Estimates for ideal, clean interfaces

cubic ZrW2(111) on a cubic Pd(111) substrate by ML-r²SCAN+rVV10 → work of separation W_sep 5.56 J/m^2
monoclinic Ta2Te3(20-1) on a tetragonal CuInSe2(110) substrate by ML-r²SCAN+rVV10 (remark: this method failed a lab check: work of separation) → work of separation W_sep 0.24 J/m^2
hexagonal Ni3N(0001) on a tetragonal Y2BiO2(001) substrate by ML-r²SCAN+rVV10 → work of separation W_sep 3.65 J/m^2
P-3m1 Mg3Sb2(0001) on I-42d MgSiAs2(100) by ML-r²SCAN+rVV10 → work of separation W_sep 1.13 J/m^2
cubic TiC(100) on a cubic Rb2Se(111) substrate by ML-r²SCAN+rVV10 (remark: this method failed a lab check: work of separation) → work of separation W_sep 0.24 J/m^2
R32 Ni3S2(10-11) on Fm-3m Th(100) by ML-r²SCAN+rVV10 → work of separation W_sep 3.01 J/m^2
Nb(110) coating on Al-terminated Ta2AlC(0001) by ML-r²SCAN+rVV10 (remark: this method has passed no lab check, and failed one on pairs that react) → work of separation W_sep 4.1 J/m^2
orthorhombic Ru2Si(010) on a tetragonal TaO2(100) substrate by ML-r²SCAN+rVV10 → work of separation W_sep 1.74 J/m^2
cubic Ca(100) on an orthorhombic IrSi(011) substrate by ML-r²SCAN+rVV10 → work of separation W_sep 2.55 J/m^2
Fm-3m TiN(100) on Im-3m K(100) by ML-r²SCAN+rVV10 → work of separation W_sep 0.4 J/m^2
Pnnm Pd2B(101) on Pnna BiNbO4(010) by ML-r²SCAN+rVV10 (remark: this method failed a lab check: work of separation) → work of separation W_sep 0.92 J/m^2
cubic Rh(111) on a tetragonal Ni2B(110) substrate by ML-r²SCAN+rVV10 → work of separation W_sep 4.44 J/m^2
P63/mmc NbSe2(0001) on P42/mnm MgF2(100) by ML-r²SCAN+rVV10 (remark: this method failed a lab check: work of separation) → work of separation W_sep 0.23 J/m^2
cubic VTc(110) on a monoclinic CuAl(001) substrate by ML-r²SCAN+rVV10 → work of separation W_sep 3.99 J/m^2
tetragonal CuInSe2(110) on an orthorhombic CaBr2(010) substrate by ML-r²SCAN+rVV10 → work of separation W_sep 0.31 J/m^2
cubic Au(111) on a hexagonal MoN(10-11) substrate by ML-r²SCAN+rVV10 → work of separation W_sep 2.39 J/m^2
Ca(111) coating on YOF(0001) by ML-r²SCAN+rVV10 (remark: this method failed a lab check: a work of adhesion's change between two substrates) → work of separation W_sep 0.54 J/m^2
cubic YRh2(111) on a cubic HoTl(111) substrate by ML-r²SCAN+rVV10 → work of separation W_sep 3.53 J/m^2
orthorhombic Ti9Se2(010) on a cubic AlAs(110) substrate by ML-r²SCAN+rVV10 (remark: this method failed a lab check: work of separation) → work of separation W_sep 1.28 J/m^2
tetragonal Ba2ZnN2(001) on a rhombohedral Ba2PCl(10-14) substrate by ML-r²SCAN+rVV10 → work of separation W_sep 0.62 J/m^2
P6322 Ni3N(0001) on P63/mcm Ta5N6(0001) by ML-r²SCAN+rVV10 → work of separation W_sep 3.42 J/m^2
Fddd TiGe2(010) on P21/m TiS3(001) by ML-r²SCAN+rVV10 (remark: this method failed a lab check: work of separation) → work of separation W_sep 0.73 J/m^2
tetragonal LaSF(001) on a cubic GaAs(100) substrate by ML-r²SCAN+rVV10 → work of separation W_sep 0.94 J/m^2
cubic NbC(100) on a cubic BP(110) substrate by ML-r²SCAN+rVV10 (remark: this method failed a lab check: work of separation) → work of separation W_sep 1.3 J/m^2